a-W0.73La0.15Ta0.12; ML-DFT-r2SCAN (remark: a learned potential made the glass); density: 14.78 g/cm³
Si8H10N4Te2 (C2/c); ML-r2SCAN+rVV10; hole mass: 1.49 m_e
Rh (111) in contact with Nb-terminated Nb2AlC (0001) (211 MAX structure); ML-r2SCAN+rVV10 (remark: this method failed a lab check); work of separation: 6.14 J/m²
TiTaV2O6 (P1, triclinic); ML-PBEsol+U (remark: without LO-TO splitting); highest zone-center phonon frequency: 692 cm⁻¹
PdMg/a-Al2O3 stack; ML-DFT-r2SCAN (remark: a learned potential made the glass); unrelaxed work of separation: 1.67 J/m²
Na2AgP2O7 (C2/c, monoclinic); ML-DFT-r2SCAN; electronic permittivity by r2SCAN: 2.99
melt-quenched amorphous Si0.8Ta0.09Sr0.06Al0.05O1.96; an ML model of a learned potential; density: 2.80 g/cm³
(010) Ba6RhPd3 surface (P21/c, monoclinic); ML-DFT-r2SCAN; surface energy: 0.43 J/m²